{"compound": "Ag", "space_group": "P4₁32", "system": "dilute-limit Sn incorporation", "method": "ML-r2SCAN", "heat of solution from its element [eV]": 0.04}
{"compound": "palladium ruthenium oxide (PdRuO₄)", "space_group": "Cmmm", "system": "(100) surface plane", "method": "ML-RPBE", "adsorption energy of Cl by RPBE [eV]": 0.39}
{"compound": "body-centered cubic Nb", "system": "dilute-limit Ga incorporation", "method": "ML-r2SCAN", "heat of solution from its element [eV]": -0.79}
{"compound": "Mn16Cd7CaSe8Te16", "space_group": "Pm", "method": "ML-r2SCAN", "electronic permittivity by r2SCAN": 6.88}
{"compound": "(111) antifluorite K₂Te surface", "method": "ML-r²SCAN+rVV10", "ionization energy [eV]": 3.73}
{"compound": "barium silver phosphide (BaAgP)", "space_group": "P6̄m2", "method": "ML-r²SCAN+rVV10", "hole mass [m_e]": 0.236}
{"compound": "YAg(SeO₄)₂", "space_group": "R3̄", "method": "ML-r2SCAN", "mean electron effective mass [m_e]": 0.51}
{"compound": "amorphous Hf97Nb3 oxynitride with 42% N", "method": "ML-r2SCAN", "remark": "a learned potential made the glass", "static dielectric constant": 24.6}